Crystal	Symmetry	Method	εs
Sr2ZrZn4Ag2Mo3N12	I-42m	ML-HSE06	15.3
H17C21N5O5	Ibam	ML-r²SCAN	4.06
KHoSe2	R-3m	ML-r2SCAN and r2SCAN+rVV10	11.2
Hf3PbO8	P4/mmm	ML-PBEsol	40.6
Sr3CuRuO6	C2/c	ML-r2SCAN+U and HSE06	12.4
La6TeO12	R-3	ML-r²SCAN	17.7
BaMgSeS	R3m	ML-r2SCAN and r2SCAN+rVV10	12.4
TiGaO3	R-3	ML-PBEsol+U	25.5
TiSiS4	P2/c	ML-r²SCAN	16.9
orthorhombic perovskite NdLuO3	-	ML-r²SCAN	29.7
Ra2Zn7NF21	C2221	ML-r²SCAN	9.9
Rb2Pd3S4	Fddd	ML-r2SCANh	9.4
BaGd2Si2S8	Cc	ML-r2SCAN and HSE06	13.0
Sr3Li2Ca3Ta2O12	P-1	ML-r²SCAN	21.1
La3YTi4N4O8	P1	ML-r²SCAN	75
PbTi2O6	Pnnm	ML-r2SCAN, with HSE06's ε∞	63.6
K2HgSn	Cmcm	ML-r2SCAN+rVV10	16.2
ZnGaAsTe	Pmn21	ML-r2SCAN and r2SCAN+rVV10	12.2
NaNdP4O12	Cm	ML-r²SCAN	6.37
FrRb4CaCl7	P21	ML-r2SCAN and r2SCAN+rVV10	5.80
SrMg2V2C4	Cm	ML-r²SCAN	21.6
CuNiO2	Pmna	ML-r2SCAN and HSE06	10.5
Sr2Ir(OH)8	P21/c	ML-r2SCAN and HSE06	8.5
LiSnBO3	P63	ML-HSE06	7.5